{"formula": "Ni4As7P", "sg": "P4bm", "xc": "ML-PBEsol+SOC", "bulk resistivity at room temperature [μΩ-cm]": 25}
{"formula": "Sc6Te4S3O", "sg": "Cm, No. 8", "xc": "ML-r2SCAN", "bulk resistivity at room temperature [μΩ-cm]": 79}